Surrogate-model predictions

wurtzite GaN (space group P63mc), interstitial Ga next to interstitial H | estimated DFT-HSE06 | Eb for EF = Ev + Eg/2 (> 0 is attractive) 0.41 eV
HfO2 (space group Pca21), Se on O's site next to Si on O's site | ML-estimated DFT-HSE06 | Eb for Fermi level at the host's own trapped hole's level (> 0 is attractive) -3.16 eV
cubic diamond (C), strontium–boron complex (SrC–BC) | ML-estimated DFT-HSE06 | Eb for p-type limit, EF = Ev (> 0 is attractive) 3.85 eV
β-Si3N4 (space group No. 176), cadmium–carbon complex (CdSi–CSi) | ML-predicted DFT-HSE06 | Eb for (C(Si)–Cd(Si))^{-1} from C(Si)^{0} + Cd(Si)^{-1} (> 0 is attractive) 1.11 eV
monoclinic ZnGaInO4 (space group No. 10), fluorine–calcium complex (F(i)–Ca(Ga)), an ordered alloy | ML-DFT-HSE06 | Eb for (Ca(Ga)–F(i))^{-1} from Ca(Ga)^{-1} + F(i)^{0} (> 0 is attractive) 0.72 eV
c-In2O3, chlorine–oxygen complex (Cl(i)–O(In)) | ML-predicted DFT-HSE06 | Eb for EF = Ev + Eg/2 (> 0 is attractive) 0.8 eV
4H-SiC, titanium–chlorine complex (TiSi–ClC) | ML-DFT-HSE06 | Eb for EF = Ev + Eg/2 (> 0 is attractive) 1.2 eV
wurtzite BeO (space group No. 186), sodium–carbon complex (Na(i)–C(i)) | estimated DFT-HSE06 | Eb for (C(i)–Na(i))^{+1} from C(i)^{0} + Na(i)^{+1} (> 0 is attractive) 0.59 eV
Si2N2O (space group Cmc21), B on Si's site next to Zr on Si's site | estimated DFT-HSE06 | Eb for (B(Si)–Zr(Si))^{-2} from B(Si)^{-1} + Zr(Si)^{-1} (> 0 is attractive) -0.24 eV
MgO, sodium–germanium complex (Na(i)–Ge(Mg)) | ML-DFT-HSE06 | Eb for EF = Ev + Eg/2 (> 0 is attractive) -0.7 eV
GaAs, titanium–fluorine complex (TiGa–FAs) | ML-predicted DFT-HSE06 | Eb for p-type limit, EF = Ev (> 0 is attractive) -0.14 eV
theta-Al2O3 (space group C2/m), S on O's site next to interstitial Mn | ML-estimated DFT-HSE06 | Eb for p-type limit, EF = Ev (> 0 is attractive) -2.22 eV